At the ML-r2SCAN shifted to the HSE06 gap level, Ba2SiBrClO3 (No. 87) shows a refractive index at 589 nm (E ⊥ c) of 1.79.

At the ML-r2SCAN+U+rVV10 shifted to the HSE06 gap level, TiMnBr6 (P-31m) shows a refractive index at 589 nm (E ⊥ c) of 2.42.

According to ML-r2SCAN+rVV10 shifted to the HSE06 gap, Ag2ZrCl6 (No. 148) has a refractive index at 589 nm (E ⊥ c) of 2.09.

At the ML-r2SCAN+rVV10 shifted to the HSE06 gap level, KCaAs (No. 129) shows a refractive index at 589 nm (E ⊥ c) of 2.70.

At the ML-r2SCAN shifted to the HSE06 gap level, CeCa2H7 (No. 92) shows a refractive index at 589 nm (E ⊥ c) of 2.19.

At the ML-r2SCAN+U shifted to the HSE06 gap level, LaScO2Cl2 (No. 99) shows a refractive index at 589 nm (E ⊥ c) of 1.99.

At the ML-r2SCAN+U shifted to the HSE06 gap level, SrCo3Nb2O8(OH)2 (R-3m) shows a refractive index at 589 nm (E ⊥ c) of 2.01.

According to ML-r2SCAN+U shifted to the HSE06 gap, BaCrVF6 (No. 163) has a refractive index at 589 nm (E ⊥ c) of 1.53.

According to ML-r2SCAN shifted to the HSE06 gap, K2SrV4O12 (No. 82) has a refractive index at 589 nm (E ⊥ c) of 1.93.

According to ML-r2SCAN shifted to the HSE06 gap, GeZn2F6 (No. 162) has a refractive index at 589 nm (E ⊥ c) of 1.69.

According to ML-r2SCAN+U shifted to the HSE06 gap, SCo3V2O8(OH)2 (No. 166) has a refractive index at 589 nm (E ⊥ c) of 2.05.

At the ML-r2SCAN shifted to the HSE06 gap + SOC level, FrCsI2 (R-3m) shows a refractive index at 589 nm (E ⊥ c) of 1.75.

At the ML-r2SCAN shifted to the HSE06 gap level, AgGa5Te4S4 (No. 111) shows a refractive index at 589 nm (E ⊥ c) of 2.98.

According to ML-r2SCAN+U shifted to the HSE06 gap, La2CoFeO6 (R-3) has a refractive index at 589 nm (E ⊥ c) of 2.46.

According to ML-r2SCAN shifted to the HSE06 gap, NaIrTeO6 (No. 149) has a refractive index at 589 nm (E ⊥ c) of 2.29.

At the ML-r2SCAN shifted to the HSE06 gap + SOC level, Pb9(ClO4)2F16 (No. 148) shows a refractive index at 589 nm (E ⊥ c) of 1.84.

At the ML-r2SCAN+rVV10 shifted to the HSE06 gap level, LaGaSe2 (No. 166) shows a refractive index at 589 nm (E ⊥ c) of 3.32.

At the ML-r2SCAN shifted to the HSE06 gap level, CuIrTaO6 (No. 102) shows a refractive index at 589 nm (E ⊥ c) of 2.81.

At the ML-r2SCAN+rVV10 shifted to the HSE06 gap level, B2PoF6 (No. 144) shows a refractive index at 589 nm (E ⊥ c) of 1.80.

According to ML-r2SCAN+U shifted to the HSE06 gap, Ca2(TeO4)3 (No. 148) has a refractive index at 589 nm (E ⊥ c) of 1.83.

At the ML-r2SCAN+U shifted to the HSE06 gap level, manganese orthogermanate (No. 91) shows a refractive index at 589 nm (E ⊥ c) of 2.00.

According to ML-r2SCAN shifted to the HSE06 gap, EuCaAsF (No. 129) has a refractive index at 589 nm (E ⊥ c) of 2.75.

At the ML-r2SCAN+rVV10 shifted to the HSE06 gap level, Li2ReBr5F (No. 107) shows a refractive index at 589 nm (E ⊥ c) of 2.12.

At the ML-r2SCAN shifted to the HSE06 gap + SOC level, TeAt (P-3m1) shows a refractive index at 589 nm (E ⊥ c) of 4.29.

According to ML-r2SCAN+U+rVV10 shifted to the HSE06 gap, CdBe2Br6 (No. 162) has a refractive index at 589 nm (E ⊥ c) of 1.95.

According to ML-r2SCAN+rVV10 shifted to the HSE06 gap, Ca8As5I (I-4) has a refractive index at 589 nm (E ⊥ c) of 3.25.

According to ML-r2SCAN shifted to the HSE06 gap, Ca3Rh2MoO9 (No. 194) has a refractive index at 589 nm (E ⊥ c) of 2.91.

At the ML-r2SCAN shifted to the HSE06 gap level, KCu(GeO3)2 (No. 148) shows a refractive index at 589 nm (E ⊥ c) of 2.19.

At the ML-r2SCAN+rVV10 shifted to the HSE06 gap level, Ca2Al2Te5 (R-3) shows a refractive index at 589 nm (E ⊥ c) of 2.70.

According to ML-r2SCAN+rVV10 shifted to the HSE06 gap, Cs3KCd2F8 (No. 164) has a refractive index at 589 nm (E ⊥ c) of 1.48.

At the ML-r2SCAN+U shifted to the HSE06 gap level, K2NaFeF6 (No. 139) shows a refractive index at 589 nm (E ⊥ c) of 1.46.

According to ML-r2SCAN+rVV10 shifted to the HSE06 gap, RbNaSnCl6 (P312) has a refractive index at 589 nm (E ⊥ c) of 1.66.